ML-r2SCAN+rVV10 gives LaY₇CuAg₂Sb₂Se₄ in P4mm, no. 99 an ε_2 at 0.75 eV excluding the intraband (Drude) term of 27.1.
ML-r²SCAN predicts that Nb₁₂AlAu₃ in P6/mmm, no. 191 has an ε_2 at 0.75 eV excluding the intraband (Drude) term of 75.
ML-r²SCAN predicts that Hf4Sc8Pt3Au9 in P4/m has an ε_2 at 0.75 eV excluding the intraband (Drude) term of 48.8.
ML-r²SCAN gives In₁₀Ge₆N in P-31m, no. 162 an ε_2 at 0.75 eV excluding the intraband (Drude) term of 46.1.
ML-r²SCAN gives ScAuAs₂ in P4/nmm, no. 129 an ε_2 at 0.75 eV excluding the intraband (Drude) term of 30.9.
ML-r²SCAN gives MgHfPd₁₄ in P4/mmm, no. 123 an ε_2 at 0.75 eV excluding the intraband (Drude) term of 59.
ML-r²SCAN gives HfPd₄Pt₄ in I4/mmm, no. 139 an ε_2 at 0.75 eV excluding the intraband (Drude) term of 55.
ML-r²SCAN gives Cr₃MnC in Pm-3m, no. 221 an ε_2 at 0.75 eV excluding the intraband (Drude) term of 27.9.
ML-r²SCAN predicts that Ta₃Nb₂V in C2/m, no. 12 has an ε_2 at 0.75 eV excluding the intraband (Drude) term of 71.
ML-r²SCAN gives Mg3Al2CuAgRu in F-43m an ε_2 at 0.75 eV excluding the intraband (Drude) term of 50.6.
ML-r²SCAN predicts that TiZnGe2Mo2 in P-3m1 has an ε_2 at 0.75 eV excluding the intraband (Drude) term of 44.5.
ML-r²SCAN gives Y₅Pt₂P in I4/mcm, no. 140 an ε_2 at 0.75 eV excluding the intraband (Drude) term of 44.9.
ML-r²SCAN gives Ag₅CuZn₆ in Cm, no. 8 an ε_2 at 0.75 eV excluding the intraband (Drude) term of 20.8.
ML-r²SCAN gives BaZrAu₂ in P4/mmm, no. 123 an ε_2 at 0.75 eV excluding the intraband (Drude) term of 31.5.
ML-r²SCAN gives Sr₄La₃Cu₂AgPd₁₀ in F222, no. 22 an ε_2 at 0.75 eV excluding the intraband (Drude) term of 34.4.
ML-r²SCAN predicts that SrRuGa₅ in P4/mmm, no. 123 has an ε_2 at 0.75 eV excluding the intraband (Drude) term of 38.7.